Machine-learning estimates, not calculations

crystal, space group, system, theory, remark, result
4H-SiC, -, cadmium–barium defect pair (Cd(Si)–Ba(Si)), estimated HSE, shallow levels aren't counted, (-3/-4) thermodynamic transition level above the valence band edge 2.9 eV
diamond cubic Si, Fd-3m, interstitial Li next to interstitial Mn, ML-estimated HSE, -, complex binding energy for EF at the CBM (energy released on pairing) 0.49 eV
beta-Si₃N₄, P6₃/m, zinc–scandium defect pair (Zn(Si)–Sc(Si)), ML-HSE, -, complex binding energy for Sc(Si)⁻¹ + Zn(Si)⁻¹ ⇌ (Sc(Si)–Zn(Si))⁻² (energy released on pairing) -0.25 eV
zincite (ZnO), -, zinc–nitrogen defect pair (Znᵢ–Nᵢ), surrogate HSE, -, complex binding energy for neutral pair from neutral constituents (energy released on pairing) 2.81 eV
ordered Hf₀.₅Zr₀.₅O₂, Pc, "scandium–barium defect pair (Sc(Hf)–Ba(Hf)), an ordered alloy", ML-HSE, -, complex binding energy for Ba(Hf)⁻² + Sc(Hf)⁻¹ ⇌ (Ba(Hf)–Sc(Hf))⁻³ (energy released on pairing) -0.19 eV
zinc blende ZnS, F4̄3m, rhenium–chlorine defect pair (Re(Zn)–Cl(S)), surrogate HSE, -, complex binding energy for Cl(S)⁺¹ + Re(Zn)⁻¹ ⇌ (Cl(S)–Re(Zn))⁰ (energy released on pairing) 0.92 eV
GaAs, F4̄3m, "palladium hopping between interstitial positions, zinc-blende, 2+ charge state", ML-predicted HSE, -, migration barrier 0.71 eV
tetragonal rutile SnO₂, -, zirconium–tin defect pair (Zr(Sn)–Sn(O)), ML-estimated HSE, shallow levels aren't counted, (+6/+4) thermodynamic transition level above the valence band edge 0.96 eV
hexagonal BN, -, copper–yttrium defect pair (Cuᵢ–Y(B)), surrogate HSE, -, complex binding energy for Y(B)⁺¹ + Cuᵢ⁺¹ ⇌ (Y(B)–Cuᵢ)⁺² (energy released on pairing) 0.69 eV
Si2N2O, Cmc21, "Se migration by the vacancy mechanism, orthorhombic, on N's site, paired with a vacancy of N, charge +2", surrogate HSE, -, migration barrier 4.78 eV
diamond-cubic Ge, Fd3̄m, iron–zinc defect pair (Feᵢ–Zn(Ge)), ML-HSE, -, complex binding energy for EF at the VBM (energy released on pairing) 1.03 eV
alpha-quartz SiO₂, -, chromium–arsenic defect pair (Crᵢ–As(Si)), surrogate HSE, -, complex binding energy for neutral pair from neutral constituents (energy released on pairing) 2.95 eV
tetragonal SrTiO3, I4/mcm, Fe on Ti's site next to Sc on Ti's site, surrogate HSE, -, complex binding energy for EF at midgap (energy released on pairing) -0.17 eV
2H-WSe₂, -, silicon–chlorine defect pair (Si(W)–Cl(Se)), ML-predicted HSE, shallow levels aren't counted, (0/-1) thermodynamic transition level above the valence band edge 0.25 eV
monoclinic HfO₂, P2₁/c, nitrogen–aluminum defect pair (Nᵢ–Al(Hf)), estimated HSE, -, complex binding energy for Al(Hf)⁻¹ + Nᵢ⁻¹ ⇌ (Al(Hf)–Nᵢ)⁻² (energy released on pairing) 0.33 eV
cubic In₂O₃, -, sodium–vacancy defect pair (Naᵢ–v(In)), estimated HSE, shallow levels aren't counted, (+1/-2) thermodynamic transition level above the valence band edge 1.54 eV
monoclinic Ga₂O₃, -, tellurium–nitrogen defect pair (Te(O)–N(O)), estimated HSE, -, complex binding energy for neutral pair from neutral constituents (energy released on pairing) 0.29 eV
monoclinic ZrO₂, -, selenium–potassium defect pair (Se(O)–K(Zr)), ML-estimated HSE, -, complex binding energy for K(Zr)⁻¹ + Se(O)⁺² ⇌ (K(Zr)–Se(O))⁺¹ (energy released on pairing) 2.58 eV
zinc-blende GaP, F-43m, In on Ga's site next to interstitial Be, ML-estimated HSE, shallow levels aren't counted, (+2/0) thermodynamic transition level below the conduction band edge 1.01 eV
ordered Si₀.₅Ge₀.₅, F4̄3m, "palladium hopping between interstitial positions, ordered zinc-blende, 1+ charge state", surrogate r²SCAN, -, migration barrier 0.31 eV
A-La₂O₃, -, copper–beryllium defect pair (Cuᵢ–Beᵢ), ML-estimated HSE, -, complex binding energy for EF at midgap (energy released on pairing) 0.03 eV
alpha-SnO, -, yttrium–bromine defect pair (Y(Sn)–Br(O)), estimated HSE, -, complex binding energy for EF at midgap (energy released on pairing) -0.25 eV
theta-Al2O3, C2/m, Li on Al's site next to S on O's site, ML-HSE, shallow levels aren't counted, (-1/-2) thermodynamic transition level above the valence band edge 2.91 eV
AlN, P6₃mc, "gallium hopping between interstitial positions, wurtzite, 1- charge state", surrogate r²SCAN, -, migration barrier 1.32 eV